Machine-learning estimates, not calculations

compound & space group & case & functional & remark & result \\
\hline
monoclinic ZrO2 & P2_1/c & niobium-for-zirconium substitution adjacent to a tantalum-for-zirconium substitution & ML-estimated HSE06 & shallow levels aren't counted & (2+/+) charge transition level above the VBM 3.63 eV \\
4H-SiC & P63mc & Ga on C's site next to interstitial N & ML-predicted HSE06 & - & pairing energy (neutral pair from neutral constituents, positive means attraction) 1.21 eV \\
monoclinic HfO2 & P2_1/c & rhenium-for-hafnium substitution adjacent to an oxygen vacancy defect & estimated HSE06 & - & pairing energy (Re_Hf[0] + v_O[0] ⇌ (Re_Hf-v_O)[0], positive means attraction) 0.93 eV \\
GaN & - & carbon-for-gallium substitution adjacent to iron at an interstitial site & ML-estimated HSE06 & shallow levels aren't counted & (+/0) charge transition level above the VBM 3.12 eV \\
GaAs & - & aluminum-for-gallium substitution adjacent to an oxygen-for-arsenic substitution & ML-HSE06 & - & pairing energy (Al_Ga[0] + O_As[+] ⇌ (Al_Ga-O_As)[+], positive means attraction) 0.4 eV \\
α-quartz SiO2 & P3_221 & fluorine at an interstitial site adjacent to iron at an interstitial site & estimated HSE06 & shallow levels aren't counted & (0/−) charge transition level above the VBM 5.52 eV \\
beta-Si3N4 & P6_3/m & magnesium-for-silicon substitution adjacent to a tantalum-for-silicon substitution & ML-estimated HSE06 & shallow levels aren't counted & (0/−) charge transition level below the CBM 4.9 eV \\
monoclinic Ga2O3 & - & cadmium-for-gallium substitution adjacent to a titanium-for-gallium substitution & ML-predicted HSE06 & - & pairing energy (Cd_Ga[−] + Ti_Ga[0] ⇌ (Cd_Ga-Ti_Ga)[−], positive means attraction) 0.06 eV \\